Values estimated by a neural network for materials that may not exist (not first-principles results).

Calculations on Sb2SiS6 (space group C2, No. 5) with ML-r²SCAN+rVV10 yield a κ_L (avg., isotopically pure, 300 K, r2SCAN-BTE) of 1.48 W m-1 K-1.
Calculations on Ca4HfGeO8 (space group P21/m) with ML-r2SCAN yield a κ_L (avg., isotopically pure, 300 K, r2SCAN-BTE) of 2.69 W m-1 K-1.
With ML-r2SCAN, we obtain for K2Li2Zn3S5 (space group I-4) (at 300 K) a phonon thermal conductivity of the isotopically pure crystal of 1.69 W m-1 K-1.
Calculations on Sr2LaSbO6 (space group P2_1/c, No. 14) (absolute temperature 300 K) with ML-r2SCAN yield a phonon thermal conductivity of the isotopically pure crystal of 2.22 W m-1 K-1.
Calculations on AgZnGaTe3 (space group I-42d) (temperature: 300) with ML-r2SCAN yield a κ_L (avg., isotopically pure, 300 K, r2SCAN-BTE) of 2.83 W m-1 K-1.
Calculations on BeSiAg2Se2S2 (space group Cmc2_1, No. 36) (temperature: 300) with ML-r2SCAN yield a κ_L (avg., isotopically pure, 300 K, r2SCAN-BTE) of 0.79 W m-1 K-1.
With ML-r2SCAN, we obtain for LiSmCrClO6 (space group P-1, No. 2) a κ_L (avg., isotopically pure, 300 K, r2SCAN-BTE) of 3.07 W m-1 K-1.
Calculations on CdZnSe2 (space group Cm) (temperature: 300) with ML-r²SCAN+rVV10 yield a κ_L (avg., isotopically pure, 300 K, r2SCAN-BTE) of 5.2 W m-1 K-1.